Estimates, from a fitted model

For each compound: ML-estimated fundamental gap [electron volts]; ML-estimated thermal conductivity λ [W/(m K)]
K2Ga3AgSe6 is 1.9 0.71
Sr0.08Zn0.45Se0.35Pb0.92O0.2 is 0.61 0.58
KPdAsS4 is 1.6 1.7
TlInTe4Hg2 is 0.64 0.39
GdBiW3O11 is 3.4 1.5
IrSbSe4 is 1.0 3.4
SrSi6Ag18O22 is 2.3 1.2
Bi0.46Lu1.54Se2.82S0.18 is 1.1 0.77